Rough figures, taken from calculations and perturbed at random.

The approximate DFT-r2SCAN functional places the E$_m$ in the (0 0 1) plane for migration of the Au interstitial in rhombohedral lithium tantalate (R3c, rhombohedral, q=+1) (remark: The r2SCAN search in 80 sites also met a path whose top is at only about 1.3 eV) at about 1.46 eV.
When migration of the Sn interstitial in zinc-blende boron arsenide (F$\bar{4}$3m, cubic, q=+2) (remark: r2SCAN's barrier changed by +1.13 eV from the smaller supercell to the larger, so it may not be converged in the cell's size; In r2SCAN the search met a form with two or more host atoms on other elements' sites, 2.9 eV under the path's top) is treated with approximate DFT-HSE06, the energy barrier for three-dimensional migration is about 3.4 eV.
The short answer is that the approximate DFT-r2SCAN migration energy (E$_m$) parallel to [0 1 0] for Ge migration by the interstitial mechanism in InGaZnO4 (P2/m, ordered crystalline, charge +4) (remark: In r2SCAN a form with the displaced host atom further from the guest, or the host further rearranged, lies up to 0.9 eV below the lowest compact form) is 1.5 eV.
If approximate DFT-HSE06 is used for migration of the Cr interstitial in hexagonal boron nitride (P6$_3$/mmc, hexagonal, q=+1, unpaired electrons: 5), the resulting E$_m$ in the (0 0 1) plane is 0.09 eV.
Approximate DFT-HSE06 energy barrier for three-dimensional migration for C migration by the vacancy mechanism in SrTiO3 (I4/mcm, tetragonal, on O's site, paired with a vacancy of O, charge 0): about 2.00 eV.
In the case of In migration by the vacancy mechanism in TiO2 (I41/amd, anatase, on Ti's site, paired with a vacancy of Ti, charge -5) (remark: The guest and the vacancy have formal charges of one sign, so they may repel, and be kept together only by the definition), the migration energy (E$_m$) parallel to [0 1 0] from approximate DFT-HSE06 is about 2.3 eV.
Method: approximate DFT-r2SCAN; property: migration energy (E$_m$) parallel to [0 0 1]; structure: migration of the O interstitial in β-silicon nitride (P6$_3$/m, hexagonal, q=-2); value: 0.7 eV.
Note on vacancy-mediated Sr diffusion on the Hf sublattice in polar orthorhombic hafnium oxide (Pca2$_1$, orthorhombic, q=-6): migration energy (E$_m$) parallel to [0 0 1] with approximate DFT-r2SCAN is 3.10 eV.
Based on approximate DFT-r2SCAN, the migration energy (E$_m$) parallel to [0 0 1] for migration of the W interstitial in rutile germanium dioxide (P4$_2$/mnm, tetragonal, q=+6) (remark: r2SCAN's barrier changed by -0.87 eV from the smaller supercell to the larger, so it may not be converged in the cell's size; In r2SCAN a form with the displaced host atom further from the guest, or the host further rearranged, lies up to 0.9 eV below the lowest compact form) is estimated at about 1.53 eV.
For Co migration by the interstitial mechanism in GaN (P63mc, wurtzite, charge +2, unpaired electrons: 3), approximate DFT-r2SCAN gives the E$_m$ in the (0 0 1) plane as about 1.1 eV.
Q: What is the approximate DFT-r2SCAN energy barrier for three-dimensional migration for migration of the H interstitial in fcc platinum (Fm$\bar{3}$m, cubic)? A: 0.7 eV.
Note that the approximate DFT-r2SCAN energy barrier for three-dimensional migration for migration of the N interstitial in zircon-type ZrSiO$_4$ (I4$_1$/amd, tetragonal, q=+3) is 2.78 eV.
The approximate DFT-r2SCAN data give the E$_m$ in the (0 0 1) plane for migration of the Hf interstitial in wurtzite gallium nitride (P6$_3$mc, hexagonal, q=+4) (remark: In r2SCAN a form with the displaced host atom further from the guest, or the host further rearranged, lies up to 0.2 eV below the lowest compact form) as about 1.57 eV.
Approximate DFT-HSE06 migration energy (E$_m$) parallel to [1 $\bar{1}$ 0] for vacancy-mediated In diffusion on the Ge sublattice in rutile germanium dioxide (P4$_2$/mnm, tetragonal, q=-5) (remark: The guest and the vacancy have formal charges of one sign, so they may repel, and be kept together only by the definition): 2.42 eV.
For reference, the approximate DFT-r2SCAN migration energy (E$_m$) parallel to [0 0 1] for migration of the B interstitial in rutile titanium dioxide (P4$_2$/mnm, tetragonal, q=+3) is about 0.70 eV.
What does approximate DFT-HSE06 give for the migration energy (E$_m$) parallel to [0 0 1] of migration of the Li interstitial in zircon-type ZrSiO$_4$ (I4$_1$/amd, tetragonal, q=+1)? about 0.06 eV.
